Machine-learning estimates, not calculations

crystal	case	method	remark	transition level for 0/-1 relative to the VBM [eV]
4H-SiC	Al_C substitutional defect and F substituting for C side by side	ML-estimated HSE06	shallow levels aren't counted	3.06